Estimates for ideal, clean interfaces

Within surrogate r²SCAN+rVV10, trigonal AlPO4(10-10) deposited on rhombohedral InBO3(10-11) is found to have a work of separation per unit area of 1.8 J/m2.
Pm-3m LuMg(100) on P-4m2 Si3Ge(112) [diamond structure (110)] was studied in surrogate r²SCAN+rVV10 (remark: this method failed a lab check: work of separation), where its work of separation per unit area equals 3 J/m2.
Within surrogate r²SCAN+rVV10, Fm-3m Ag(110) on C2/m NiPS3(001) (remark: this method failed a lab check: work of separation) is found to have a work of separation per unit area of 0.8 J/m2.
hexagonal AlB2(0001) deposited on orthorhombic ZrGe2(010) was studied in surrogate r²SCAN+rVV10, where its work of separation per unit area equals 3.3 J/m2.